# ML estimates for materials that may not exist (not simulated directly)

Compound, Space group, Theory, Energy of formation [eV/atom]
Au1 Cu1 F6 Zn1, C2/c, ML-DFT (r2SCAN), -1.76
Ag3 As1 Ca2 Cu7 Pd4, I4/mmm, ML-DFT (r2SCAN), -0.25
(Si4H8N10)F2·2H2O, P-1, ML-r²SCAN+rVV10, -1.01
Zr3Sn5Ge20Pd2, F-43m, ML-DFT (r2SCAN), -0.10
Ba2 Co2 O10 Pd1 Zn1, F-43m, ML-DFT (r2SCAN), -1.36
O9 Ti2 V2, C2/c, ML-hybrid DFT (HSE06), -2.74
PtAsSe, Cm, ML-r²SCAN+rVV10, -0.43
In1 Nb1 O6 Sr2, P2_1/c, ML-r²SCAN+rVV10, -2.97